README: all listed values are machine-learned estimates of what the stated method would give and should not be cited as calculations or measurements. Some random noise has been added.

The entry for Ir(001) deposited over a sheet density of 5.1e14 Cr atoms per cm² on bixbyite-type Y2O3(110) (remark: not checked against measurements) records the surrogate r2SCAN relaxed work of separation (cost per unit area of detaching the film, with the impurity on the more favourable face) as 2.12 J/m².
Entry for a single Ga atom replacing Si at the boundary between Si(001) and a film of Pb (remark: an idealized interface): surrogate r2SCAN interfacial segregation energy = -1.0 eV.
The interfacial segregation energy (energy at the preferred interface site, taking the semiconductor interior as zero) for the Zr_i defect at the plane of contact between Sr5Ge3 and Ge(110) (remark: an idealized interface), according to surrogate r2SCAN, is -1.9 eV.
In surrogate HSE06, the defect-pair binding energy (all species neutral, positive for attraction) associated with the nearest-neighbour configuration of Ti occupying one Ga site and S substituting for As in In0.5Ga0.5As, with In and Ga in alternate (001) planes (the real alloy is mostly random) is 0.5 eV.
Property: defect-pair binding energy; system: the Ta interstitial next to Li at an interstitial site in Sc2O3 (remark: all defects neutral); surrogate HSE06 value: -0.20 eV.
The surrogate r2SCAN best-site segregation energy for one Be atom in place of a host Ge atom at an interface site in the TiN (rock salt)/Ge(110) stack (remark: an idealized interface) is -0.4 eV.
The entry for a defect pair in GaAs with S on the As sublattice next to an extra C atom between lattice sites (remark: all defects neutral) records the surrogate HSE06 pair binding energy as 1.6 eV.
Next is Mg at a site normally held by Si at the boundary between Si(001) and a film of Na (remark: an idealized interface), where surrogate r2SCAN puts the segregation energy (energy change on moving the dopant from inside the semiconductor to its most stable interface site) at about -1.9 eV.
Surrogate HSE06 pair binding strength (energy by which the neutral pair lies below its separate neutral constituents) for a pair of adjacent defects in Ge comprising the Ta interstitial and Fe substituting for Ge: about 2.8 eV.
Next is Mo occupying one In site and Re on the In sublattice on neighbouring sites in In0.5Ga0.5As, with In and Ga in alternate (001) planes (the real alloy is mostly random), where surrogate HSE06 puts the pair dissociation energy (energy needed to split the neutral pair into isolated neutral defects) at about 0.34 eV.
The surrogate HSE06 functional places the interstitial detachment energy (cost of moving the added interstitial far from the cluster, all species neutral) for the defect in Si made by adding one Al atom in an interstitial position to the vacancy-dopant cluster P3V at 5.08 eV.
Surrogate HSE06 neutral-pair binding energy (positive when the pair is more stable than its separate neutral parts) for a complex of the Na_Mo substitutional defect and La substituting for Mo at nearest-neighbour separation in monolayer MoS2: 0.2 eV.
The interfacial work of separation (both surfaces relaxed, impurity retained by the one that binds it more strongly) obtained with surrogate r2SCAN+rVV10 for tugarinovite-type MoO2(100) covered first with 1.3e15 C atoms per square centimetre and then with Cu(111) (remark: this method has passed no lab check, and failed one on pairs that react) is 0.96 J/m².
The entry for the first-neighbour pair formed by the Hf-on-Mg substitution and the Te_O substitutional defect in rock-salt MgO records the surrogate HSE06 binding energy (energy released when two neutral defects form a neutral pair) as -0.4 eV.
In the surrogate HSE06 description of Si with the Cu-on-Si substitution sitting right next to Be on a host lattice site, the pair binding energy (neutral charge states, negative if unbound) is about 1.0 eV.
At the surrogate r2SCAN level, the relaxed separation work (lower of the values for leaving the impurity on the film or on the substrate) for the V(110)/fluorite-type PbF2(111) interface after the addition of Cl at 0.40 monolayer coverage (remark: not checked against measurements) is about 0.4 J/m2.
